Estimates, from a fitted model

compound | ML-estimated ionization energy [eV]
RbSnCl3 (Pm-3m, #221) 6.2
Cd2V2O6F 8.0
K3Sb2I9 (P-3m1, #164) 5.9
AlTe (P63/mmc, #194) 5.3
EuS2 5.0
SnH6Br3ON 6.3
Ba6SrY4Cu2O15 3.8
Zn3Te2S 6.2
CuCS0.95Br0.05N 5.6
BiIBr2 7.0
TePd2Cl6 6.6
Nd2V15Cu5Se28 5.4
SrPbSeF 4.8
RbPt2Se3 4.6
KCl0.92F0.08 8.1
CsNa2As 2.1